crystal	functional	remark	work of separation [J/m²]
Fm-3m Ag(111) on F-43m AlAs(110)	ML-r2SCAN+rVV10	this method failed a lab check	1.10
cubic C(100) on top of cubic BP(110)	ML-r2SCAN+rVV10	this method failed a lab check	4.26
Fm-3m SrO(100) on Fm-3m Cu(111)	ML-r2SCAN+rVV10	this method failed a lab check	0.99
cubic Pt(100) on top of tetragonal CaTiO<sub>3</sub>(100)	ML-r2SCAN+rVV10	this method failed a lab check	1.60
P-3m1 MgCl2(0001) on Pm-3n Nb3Te(110), fit 2	ML-r2SCAN+rVV10	this method failed a lab check	0.58
hexagonal Ti<sub>2</sub>InN(0001) on top of cubic MgAl<sub>2</sub>O<sub>4</sub>(110)	ML-r2SCAN+rVV10	this method failed a lab check	2.15
tetragonal CdAs<sub>2</sub>(100) on top of orthorhombic Ag<sub>2</sub>SiO<sub>3</sub>(010)	ML-r2SCAN+rVV10	this method failed a lab check	1.28
rhombohedral CuGaO<sub>2</sub>(11-20) on top of orthorhombic Si<sub>2</sub>N<sub>2</sub>O(010)	ML-r2SCAN+rVV10	this method failed a lab check	2.17
cubic Ti<sub>3</sub>AlN(110) on top of hexagonal Sc<sub>2</sub>O<sub>2</sub>S(0001)	ML-r2SCAN+rVV10	this method failed a lab check	2.16
cubic V<sub>3</sub>Sn(100) on top of tetragonal CuGaS<sub>2</sub>(110)	ML-r2SCAN+rVV10	this method failed a lab check	2.39
cubic Mo(110) on top of hexagonal TiSe(10-10), fit 2	ML-r2SCAN+rVV10	this method failed a lab check	2.72
W(110) [Pm-3n] on top of trigonal CaCd<sub>2</sub>P<sub>2</sub>(10-11)	ML-r2SCAN+rVV10	this method failed a lab check	2.57
P2/c GdTaO4(001) on I-42d CuInSe2(110)	ML-r2SCAN+rVV10	this method failed a lab check	0.64
hexagonal WC(10-10) on top of trigonal TiS<sub>2</sub>(0001)	ML-r2SCAN+rVV10	this method failed a lab check	0.54
P63/mmc Nb2AlC(0001) on P63mc BeO(10-10)	ML-r2SCAN+rVV10	this method failed a lab check	1.50
P63/mmc Nd(0001) on Pm-3m NiAl(110)	ML-r2SCAN+rVV10	this method failed a lab check	2.76